Surrogate-model predictions

diamond cubic Si in Fd-3m, Ag on Si's site next to interstitial vanadium (V, which isn't a vacancy) by surrogate hybrid DFT (HSE06) (remark: shallow levels aren't counted) → (−/0) acceptor level above the valence band 0.92 eV
alpha-Al2O3 in R-3c, Cl on O's site next to Ga on O's site by estimated hybrid DFT (HSE06) → complex binding energy (Cl(O)[+] + Ga(O)[0] → (Cl(O)–Ga(O))[+], energy released on pairing) 0.67 eV
C in Fd-3m, O on C's site next to Se on C's site by ML-estimated hybrid DFT (HSE06) (remark: shallow levels aren't counted) → (2−/−) double acceptor level above the valence band 5.18 eV
baddeleyite-type HfO₂, interstitial H atom adjacent to an interstitial vanadium atom by ML-hybrid DFT (HSE06) → complex binding energy (Hᵢ[+] + vanadiumᵢ[2+] → (Hᵢ–vanadiumᵢ)[3+], energy released on pairing) -0.34 eV
alpha-quartz SiO₂ in P3₂21, no. 154, Mg–Na complex (Mg(Si)–Naᵢ) by ML-hybrid DFT (HSE06) → complex binding energy (Mg(Si)[2−] + Naᵢ[+] → (Mg(Si)–Naᵢ)[−], energy released on pairing) 2.6 eV
anatase TiO₂, Nb–Na complex (Nb(Ti)–Naᵢ) by ML-hybrid DFT (HSE06) → complex binding energy (neutral pair from neutral constituents, energy released on pairing) -0.12 eV